{"formula": "Cd₂Ge₂As₃P", "sg": "C2, monoclinic", "case": "point defect Al_Cd", "xc": "ML-HSE06", "remark": "further charges may be stable", "(+/0) CTL above the VBM [eV]": 0.8}